Neural-network predictions for known or invented materials (not first-principles results)

When Pm-3m ErMg(100) deposited on Fm-3m CaS(100), coincidence cell 2 is calculated with ML-r²SCAN+rVV10 with HSE06 band edges (remark: this method failed a lab check; 4f levels left out), the n-type SBH is 0.2 eV. We ran ML-r²SCAN+rVV10 with HSE06 band edges on Pm-3n Mo<sub>3</sub>Ge(100) deposited on Pca2<sub>1</sub> ZrO<sub>2</sub>(110), coincidence cell 3 (remark: this method failed a lab check) and found that its n-type SBH is 1.5 eV.